formula  symmetry  system  theory  remark  result
trigonal PSb2Y3  No. 164  -  ML-r2SCAN+rVV10  -  enthalpy of formation -1.53 eV per atom
monoclinic La3MoO6 (001) surface  No. 5  -  ML-r2SCAN  -  ionisation energy 2.64 eV
P-62m TaN(10-11) on P-43m Cu3NbS4(100)  -  -  ML-r2SCAN+rVV10 with HSE06 band edges  this method failed a lab check  Ec − EF at the interface 0.89 eV
film of hexagonal Pd2Si(10-10) on hexagonal ZrNi3(0001)  -  -  ML-r2SCAN+rVV10  this method failed a lab check  work of separation per unit area 3.90 J/m2
monoclinic Hf2Ni2P4Pt2Ti  No. 6  -  ML-HSE06  -  estimated band gap 0.00 eV
amorphous Si87B7Al6 oxide  -  -  ML-r2SCAN+rVV10  a learned potential made the glass  modulus of elasticity 65 GPa
film of hexagonal Mg(0001) on tetragonal CuBSe2(110)  -  -  ML-r2SCAN+rVV10  this method failed a lab check  work of separation per unit area 0.78 J/m2
orthorhombic AlGaMgS4  No. 74  -  ML-r2SCAN+rVV10  -  bulk modulus B0 91 GPa
tetragonal Bi2F10K2Tl  No. 127  -  ML-r2SCAN  -  static dielectric constant ε0 18.9
RuAl(110) on ZnWO4(010) (wolframite structure)  -  -  ML-r2SCAN+rVV10 with HSE06 band edges  -  Ec − EF at the interface 0.50 eV
tetragonal As2GeSe2SnTe3  No. 83  neutral germanium-site vacancy (V_Ge), Ge-rich  ML-r2SCAN+rVV10  -  formation energy E_f 0.92 eV
CaBiO3  P21/c  -  ML-r2SCAN, quasi-harmonic to first order  -  average linear CTE at 300 K (r2SCAN) 10.5 ppm/°C
monoclinic La2O7Ti2  No. 12  oxygen-site vacancy (V_O)  ML-DD-RSH-CAM  further charges may be stable  (0/+) thermodynamic transition level above the valence band edge 5.34 eV
monoclinic CaS3Si  No. 9  -  ML-r2SCAN  without LO-TO splitting  highest optical phonon frequency at Γ 598 1/cm
Ca on BeTe(110)  -  -  ML-r2SCAN  -  specific interfacial energy -3.02 J/m2
TlSn2Br5  I4/mcm  (301) surface, from the bulk band edges  ML-r2SCAN  -  ionisation energy 6.31 eV
La0.66Zr0.26Hf0.08O1.67 glass  -  -  ML-r2SCAN+rVV10  a learned potential made the glass  formation energy -3.73 eV per atom
rhombohedral BeC32Ni7O32 (11-23) surface  No. 146  -  ML-r2SCAN  -  surface energy γ 0.19 J/m2
β-In0.25Ga1.75O3/β-Al0.5In0.5GaO3 on β-Ga2O3(−201)  -  -  an ML model of a dielectric-dependent hybrid + spin-orbit coupling  this method failed a lab check  conduction band discontinuity ΔEc (positive if higher in β-Al0.5In0.5GaO3) 0.14 eV
cubic Co  No. 229  Au at infinite dilution  ML-r2SCAN  -  solution energy E_sol (elemental solute reference) 1.26 eV
Al(111) on Si-ended Ti3SiC2(0001) (312 MAX structure)  -  -  ML-r2SCAN+rVV10  this method failed a lab check  interface separation energy 2.33 J/m2
MgCrS2  C2/c  -  ML-r2SCAN and HSE06  -  clamped-ion dielectric permittivity ε(∞) 6.31
triclinic NbSbTi3 (010) surface  No. 2  -  ML-r2SCAN  -  surface energy γ 1.56 J/m2
interface of In0.1875Al0.6875Ga0.125N with Al0.25Ga0.75N grown on Al0.1875Ga0.8125N(10−10)  -  -  ML-HSE06 + spin-orbit coupling  this method failed a lab check  valence band discontinuity ΔEv (positive if higher in In0.1875Al0.6875Ga0.125N) -0.13 eV
rhombohedral Al6Ge5(11-20)/rhombohedral YOF(0001) interface  -  -  ML-r2SCAN+rVV10 with HSE06 band edges  -  valence band discontinuity ΔEv (positive if higher in Al6Ge5) 4.44 eV
β-Al1.5Ga0.5O3/β-Al0.5In0.25Ga1.25O3 on β-Ga2O3(−201)  -  -  an ML model of a dielectric-dependent hybrid + spin-orbit coupling  this method failed a lab check  valence band discontinuity ΔEv (positive if higher in β-Al1.5Ga0.5O3) -0.51 eV
cubic CaTe(100)/monoclinic Cu2SiS3(010) interface  -  -  ML-r2SCAN+rVV10 with HSE06 band edges  -  valence band discontinuity ΔEv (positive if higher in CaTe) 0.32 eV
orthorhombic Ca5F8N2Pa  No. 22  -  ML-r2SCAN  -  average electron effective mass 1.85 m₀
monoclinic Br2Pt (100) surface  No. 14  from the bulk band edges  ML-HSE06  -  ionisation energy 6.54 eV
tetragonal MgNi14V  No. 123  -  ML-r2SCAN  -  bulk modulus B0 200 GPa
cubic CNb3Sn  No. 221  V_Nb migration, path: the easiest  ML-r2SCAN on a learned potential's paths  -  diffusion energy barrier 2.16 eV
Fm-3m NaH(100) on P-4m2 AlInP2(100) [zincblende (110)]  -  -  ML-r2SCAN+rVV10  this method failed a lab check  work of separation per unit area 0.72 J/m2